Machine-learning estimates, not calculations

At the surrogate r2SCAN+rVV10 level, the B-terminated Ta2B(001)/Y(0001) interface (remark: this method has passed no lab check, and failed one on pairs that react) shows a work of separation of 3.49 J/m^2.

According to surrogate r2SCAN+rVV10, Pb(001) on Al-ended Ti2AlC(0001) (211 MAX structure) (remark: this method has passed no lab check, and failed one on pairs that react) has a work of separation of 1.16 J/m^2.

At the surrogate r2SCAN+rVV10 level, bcc Nb(111) on a chalcopyrite MgGeP2(110) substrate (remark: this method failed a lab check: work of separation) shows a work of separation of 3.64 J/m^2.

At the surrogate r2SCAN+rVV10 level, P63/mmc Co(10-11) on P42/mnm IrO2(101) shows a work of separation of 3.44 J/m^2.

At the surrogate r2SCAN+rVV10 level, the LaPO4(001)/TiN(001) interface (remark: this method failed a lab check: a work of adhesion's change between two substrates) shows a work of separation of 0.88 J/m^2.

According to surrogate r2SCAN+rVV10, cubic Fe(111) on a cubic Ni3Ge(100) substrate has a work of separation of 4.26 J/m^2.

According to surrogate r2SCAN+rVV10, cubic TaC(100) on a B2 TiTc(111) substrate has a work of separation of 3.6 J/m^2.

At the surrogate r2SCAN+rVV10 level, cubic TaC(100) on a rhombohedral RbTbSe2(0001) substrate (remark: this method failed a lab check: work of separation) shows a work of separation of 0.28 J/m^2.

According to surrogate r2SCAN+rVV10, trigonal TiTe2(0001) on a tetragonal InGaP2(112) [zincblende (110)] substrate (remark: this method failed a lab check: work of separation) has a work of separation of 0.26 J/m^2.

At the surrogate r2SCAN+rVV10 level, trigonal Ta2C(10-10) on a rock-salt SrPo(100) substrate (remark: this method failed a lab check: work of separation) shows a work of separation of 1.77 J/m^2.

According to surrogate r2SCAN+rVV10, tetragonal SrGa4(112) on a cubic CaSe(100) substrate (remark: this method failed a lab check: work of separation) has a work of separation of 0.72 J/m^2.

According to surrogate r2SCAN+rVV10, orthorhombic Ru2Si(010) on a pyrochlore Ca2Nb2O7(110) substrate (remark: this method failed a lab check: work of separation) has a work of separation of 1.01 J/m^2.

According to surrogate r2SCAN+rVV10, fcc Au(100) on a hexagonal NbSi2(10-10) substrate has a work of separation of 2.82 J/m^2.

At the surrogate r2SCAN+rVV10 level, α-Ga(001) on a hexagonal PbI2(0001) [4H polytype] substrate (remark: this method failed a lab check: work of separation) shows a work of separation of 0.33 J/m^2.

At the surrogate r2SCAN+rVV10 level, Cmcm TaB(111) on Fm-3m Li2O(111) (remark: this method failed a lab check: work of separation) shows a work of separation of 1.29 J/m^2.

At the surrogate r2SCAN+rVV10 level, monoclinic In6S7(001) on an orthorhombic PbBr2(001) substrate shows a work of separation of 0.26 J/m^2.